# Properties predicted by machine learning

compound & symmetry & case & method & result \\
\hline
CsHS3 & No. 4 & - & ML-r2SCAN+rVV10 & hole mass 3.15 m_e \\
CGa9In6Li3S23 & No. 4 & carriers: holes & ML-HSE06 with spin-orbit coupling where it matters, averaged at 300 K, over all directions & mean hole mass in HSE06 4.6 mₑ \\
Ag2CN3Rb & No. 14 & - & ML-r2SCAN & hole mass 1.24 m_e \\
CuF4Sr & No. 88 & - & ML-r2SCAN & hole mass 36 m_e \\
IPbSbSeTe & No. 166 & - & ML-r2SCAN+rVV10 & hole mass 0.36 m_e \\
O12ReVW2 & No. 2 & - & ML-r2SCAN & hole mass 4.1 m_e \\
Ba2CrNpS6 & No. 12 & - & ML-r2SCAN & hole mass 2.03 m_e \\
C24H20I2N4O10 & No. 25 & - & ML-r2SCAN+rVV10 & hole mass 6.0 m_e \\
CsNaHfO3 & C2/c & - & ML-r2SCAN+rVV10 & hole mass 3.3 m_e \\
Br2IRh & No. 12 & - & ML-r2SCAN+rVV10 & hole mass 1.91 m_e \\
ZnGa2S4 & P-42m & - & ML-r2SCAN & hole mass 0.92 m_e \\
SbNiIn2S6 & P21/m & - & ML-r2SCAN+rVV10 & hole mass 2.64 m_e \\